1. KNa2VO4 (I-42m), (101) surface: ML-r²SCAN VBM depth below vacuum 4.8 eV